Estimates for ideal, clean interfaces

According to ML-r2SCAN+rVV10, orthorhombic ScAlN2(110) [wurtzite (10-10)] with a fluorite-type NiSi2(111) overlayer (remark: this method failed a lab check: work of separation) has a work of separation per unit area of 1.84 J m-2.

At the ML-r2SCAN+rVV10 level, monoclinic Pd7Se2(001) with a cubic Co2MnGa(110) overlayer shows a work of separation per unit area of 3.04 J m-2.

According to ML-r2SCAN+rVV10, orthorhombic ThS2(001) with a cubic CuI(111)A overlayer has a work of separation per unit area of 0.73 J m-2.

At the ML-r2SCAN+rVV10 level, F-43m CdS(100) on Cmcm DyCl3(001) shows a work of separation per unit area of 0.25 J m-2.

At the ML-r2SCAN+rVV10 level, X1-La2SiO5(100) with a hexagonal InN(10-10) overlayer shows a work of separation per unit area of 1.15 J m-2.

According to ML-r2SCAN+rVV10, Cmc21 BaMgF4(010) on R-3m Ba3V2O8(01-12) has a work of separation per unit area of 0.93 J m-2.

At the ML-r2SCAN+rVV10 level, P63/mmc Ru(0001) on Pm-3m BaNbO3(110) shows a work of separation per unit area of 1.93 J m-2.

According to ML-r2SCAN+rVV10, Fm-3m CoSi2(111) on P-3m1 Ti2O(0001) has a work of separation per unit area of 4.46 J m-2.

According to ML-r2SCAN+rVV10, tetragonal Cs2HgO2(101) with an orthorhombic ZrGe2(021) overlayer (remark: this method failed a lab check: work of separation) has a work of separation per unit area of 0.43 J m-2.

At the ML-r2SCAN+rVV10 level, TiSi2(010) [Cmcm] with a fcc Al(111) overlayer shows a work of separation per unit area of 2.93 J m-2.

At the ML-r2SCAN+rVV10 level, cubic LaPd3(110) with a hexagonal Nb3Te4(10-10) overlayer shows a work of separation per unit area of 1.95 J m-2.

At the ML-r2SCAN+rVV10 level, wurtz-stannite Cu2HgSiS4(010) with a fergusonite GdNbO4(110) overlayer shows a work of separation per unit area of 0.58 J m-2.

At the ML-r2SCAN+rVV10 level, Fd-3m MgCu2(110) on Fm-3m Co(111) shows a work of separation per unit area of 2.98 J m-2.

At the ML-r2SCAN+rVV10 level, cubic K2O(110) with a TiSi2-type RuAl2(111) overlayer shows a work of separation per unit area of 1.34 J m-2.

At the ML-r2SCAN+rVV10 level, CuAu(101) on top of wurtzite-type GaN(11−20) (remark: this method failed its lab check) shows an interface separation energy of 1.42 J m-2.

At the ML-r2SCAN+rVV10 level, Cmcm TaB(111) on Pna21 BeSiN2(100) (remark: this method failed a lab check: work of separation) shows a work of separation per unit area of 2.63 J m-2.